{"compound": "cubic NbFeBa2O6 (111) surface", "space_group": "Fm-3m", "system": "from the bulk band edges", "method": "ML-HSE", "VBM depth below vacuum [eV]": 5.0}